# ML estimates (not first-principles results)

| compound | symmetry | method | total magnetic moment per atom [μ_B/atom] |
|---|---|---|---|
| cubic lithium barium vanadium oxide LiBa4V3O12 | Im-3m, #229 | ML-r2SCAN meta-GGA | 0.00 |